{"formula": "(100)-oriented ordered MgTe0.25Se0.75 surface", "sg": "No. 121", "xc": "ML-r²SCAN+rVV10", "E_surf [J m⁻²]": 0.63}
{"formula": "(001)-oriented Zr6K2O13 surface", "sg": "No. 12", "xc": "ML-r2SCAN", "E_surf [J m⁻²]": 0.76}
{"formula": "Lu3GeSi4", "sg": "Imma", "case": "(031) surface", "xc": "ML-r2SCAN", "E_surf [J m⁻²]": 1.10}
{"formula": "(010)-oriented HgBi3S surface", "sg": "No. 62", "xc": "ML-r2SCAN", "E_surf [J m⁻²]": 0.25}
{"formula": "(101)-oriented Be2CaP2 surface", "sg": "No. 62", "xc": "ML-r²SCAN+rVV10", "E_surf [J m⁻²]": 1.01}
{"formula": "(112)-oriented ZrHf2Sb surface", "sg": "No. 63", "xc": "ML-r2SCAN", "E_surf [J m⁻²]": 1.61}
{"formula": "(100)-oriented In4Ni2Mn surface", "sg": "No. 123", "xc": "ML-r2SCAN", "E_surf [J m⁻²]": 1.11}
{"formula": "(10-1)-oriented Y13Gd3O23 surface", "sg": "No. 1", "xc": "ML-r2SCAN", "E_surf [J m⁻²]": 1.08}
{"formula": "(10-12)-oriented Sn3La5 surface", "sg": "No. 193", "xc": "ML-r2SCAN", "E_surf [J m⁻²]": 0.76}
{"formula": "(102)-oriented SnIn2ZnAs4 surface", "sg": "No. 82", "xc": "ML-r²SCAN+rVV10", "E_surf [J m⁻²]": 0.77}
{"formula": "(101)-oriented Ir2FeW surface", "sg": "No. 47", "xc": "ML-r2SCAN", "E_surf [J m⁻²]": 2.96}
{"formula": "LaCuZn2", "sg": "Cmcm", "case": "(150) surface", "xc": "ML-r2SCAN", "E_surf [J m⁻²]": 1.09}